Rough figures, taken from calculations and perturbed at random.

Property: change in electron Schottky barrier height; system: Sn for Si in plane 1 (site 2, with 1 Ti and 4 Si as neighbours) at a contact of amorphous Ti0.50Si0.50 on Si, wide sample 9; approximate HSE06+SOC value: 0.1 eV.
System: Im-3m Fe(110) on 6H SiC(0001)B (remark: this method failed a lab check: work of separation); functional: approximate r²SCAN+rVV10; work of separation per unit area: 4.03 J/m2.
If you need the migration energy barrier along the [1 0 0] direction for interstitial platinum diffusion in ordered ferroelectric HfO$_4$Zr (#7, charge state +2), approximate r²SCAN gives about 2.1 eV.
The approximate r²SCAN+rVV10 with HSE06 band edges functional places the band offset CBM(PbBr$_2$) − CBM(Ca$_2$Si) for PbBr$_2$ (100)/Ca$_2$Si (100) at 0.50 eV.
For the sulfur-gallium pair (SN–GaAl) in wurtzite AlN, approximate PBE0 gives the association energy (> 0 is attractive) for Ga$_\text{Al}$[0] + S$_\text{N}$[0] → (Ga$_\text{Al}$–S$_\text{N}$)[0] as 0.16 eV.
For O in place of N at the interface of Al0.25Ga0.75N on GaN(0001) (0.95×10¹⁴ per cm²), the segregation energy E$_{seg}$ from the GaN interior expected from approximate r²SCAN is about 0.1 eV.
